Surrogate-model predictions

estimated HSE06 gives a defect pair of a native hafnium interstitial and an interstitial sodium atom (Hfᵢ–Naᵢ) in polar orthorhombic hafnium dioxide in Pca2₁ a binding energy (Hfᵢ³⁻ + Naᵢ⁻ ⇌ (Hfᵢ-Naᵢ)⁴⁻, energy cost of separating the pair) of 0.37 eV. surrogate HSE06 gives a defect pair of substitutional selenium on the fluorine site and an interstitial lithium atom (Se_F–Liᵢ) in fluorite calcium difluoride (remark: shallow levels aren't counted) a transition level (3+/4+) above Ev of 1.33 eV. ML-estimated HSE06 predicts that a defect pair of substitutional arsenic on the carbon site and substitutional tellurium on the silicon site (As_C–Te_Si) in 4H-carborundum has a binding energy (neutral defects, energy cost of separating the pair) of 0.39 eV. ML-predicted HSE06 gives Ag on Ga's site next to Lu on Zn's site in InGaZnO4 in P2/m (an ordered alloy) a binding energy (neutral defects, energy cost of separating the pair) of 2.6 eV. surrogate HSE06 predicts that a defect pair of substitutional gallium on the silicon site and substitutional lutetium on the zirconium site (Ga_Si–Lu_Zr) in zircon-type ZrSiO₄ has a binding energy (Ga_Si⁰ + Lu_Zr⁰ ⇌ (Ga_Si-Lu_Zr)⁰, energy cost of separating the pair) of 0.43 eV. ML-predicted HSE06 gives a defect pair of substitutional oxygen on the nitrogen site and an interstitial cobalt atom (O_N–Coᵢ) in hexagonal gallium(III) nitride a binding energy (O_N⁺ + Coᵢ²⁺ ⇌ (O_N-Coᵢ)³⁺, energy cost of separating the pair) of -1.26 eV. ML-estimated HSE06 predicts that a defect pair of substitutional magnesium on the silicon site and an interstitial carbon atom (Mg_Si–Cᵢ) in quartz (silicon dioxide) in P3₂21 (remark: shallow levels aren't counted) has a double donor level (+/2+) below Ec of 6.79 eV. surrogate HSE06 predicts that a defect pair of substitutional barium on the zirconium site and an interstitial fluorine atom (Ba_Zr–Fᵢ) in m-zirconium oxide has a binding energy (Fermi level at the host's own trapped hole's level, energy cost of separating the pair) of 0.5 eV. ML-estimated HSE06 predicts that Ca on B's site next to Mg on B's site in h-BN in P63/mmc has a binding energy (Ca_B⁻ + Mg_B⁻ ⇌ (Ca_B-Mg_B)²⁻, energy cost of separating the pair) of -0.39 eV. ML-estimated HSE06 predicts that interstitial H next to interstitial Li in diamond cubic Si in Fd-3m has a binding energy (Hᵢ⁻ + Liᵢ⁺ ⇌ (Hᵢ-Liᵢ)⁰, energy cost of separating the pair) of 1.09 eV. ML-estimated HSE06 predicts that Mo on Ga's site next to a vacancy of Ga in β-Ga2O3 in C2/m has a binding energy (Mo_Ga⁺ + V_Ga³⁻ ⇌ (Mo_Ga-V_Ga)²⁻, energy cost of separating the pair) of 1.54 eV. surrogate HSE06 predicts that Ge on In's site next to interstitial Ni in bixbyite In2O3 in Ia-3 (remark: shallow levels aren't counted) has a double donor level (+/2+) above Ev of 1.96 eV. ML-predicted HSE06 predicts that In on C's site next to interstitial C in C in Fd-3m has a binding energy (In_C⁰ + Cᵢ⁰ ⇌ (In_C-Cᵢ)⁰, energy cost of separating the pair) of 3.33 eV. ML-predicted HSE06 predicts that a defect pair of substitutional zinc on the silicon site and an interstitial oxygen atom (Zn_Si–Oᵢ) in beta-trisilicon tetranitride has a binding energy (neutral defects, energy cost of separating the pair) of 0.91 eV. estimated HSE06 predicts that a defect pair of substitutional copper on the indium site and substitutional zinc on the indium site (Cu_In–Zn_In) in zincblende indium(III) phosphide in F-43m has a binding energy (Cu_In⁻ + Zn_In⁻ ⇌ (Cu_In-Zn_In)²⁻, energy cost of separating the pair) of -0.16 eV. ML-HSE06 predicts that a defect pair of substitutional sulfur on the oxygen site and an interstitial chlorine atom (S_O–Clᵢ) in rutile germanium oxide in P4₂/mnm (remark: shallow levels aren't counted) has a transition level (3+/5+) above Ev of 0.23 eV. ML-HSE06 gives a defect pair of substitutional niobium on the zinc site and an interstitial oxygen atom (Nb_Zn–Oᵢ) in ZnTe (zinc telluride) in F-43m a binding energy (EF = Ev + Eg/2, energy cost of separating the pair) of 0.29 eV. ML-predicted HSE06 predicts that a defect pair of substitutional aluminum on the zirconium site and a hafnium-site vacancy (Al_Zr–V_Hf) in HfZrO₄ (hafnium zirconate) in Pc (ordered alloy structure) (remark: shallow levels aren't counted) has a transition level (5-/3-) above Ev of 2.19 eV. ML-predicted HSE06 gives Zn on Ti's site next to interstitial Cl in anatase TiO2 in I41/amd a binding energy (neutral defects, energy cost of separating the pair) of 2.22 eV. surrogate HSE06 gives Sr on Al's site next to interstitial K in theta-Al2O3 in C2/m a binding energy (Sr_Al⁰ + Kᵢ⁺ ⇌ (Sr_Al-Kᵢ)⁺, energy cost of separating the pair) of 0.44 eV. ML-HSE06 gives Br on N's site next to Mg on Al's site in wurtzite AlN in P63mc (remark: shallow levels aren't counted) a transition level (-/+) above Ev of 4.87 eV. estimated HSE06 gives a defect pair of substitutional barium on the gallium site and substitutional phosphorus on the gallium site (Ba_Ga–P_Ga) in zincblende gallium(III) arsenide in F-43m (remark: shallow levels aren't counted) a transition level (-/+) above Ev of 1.11 eV. ML-predicted HSE06 gives B on Mo's site next to Si on S's site in 2H-MoS2 in P63/mmc (remark: shallow levels aren't counted) an acceptor ionization energy (-/0) of 0.59 eV. ML-predicted HSE06 gives a defect pair of substitutional tin on the zinc site and substitutional zirconium on the zinc site (Sn_Zn–Zr_Zn) in wurtzite zinc(II) oxide a binding energy (Sn_Zn²⁺ + Zr_Zn²⁺ ⇌ (Sn_Zn-Zr_Zn)⁴⁺, energy cost of separating the pair) of -1.63 eV.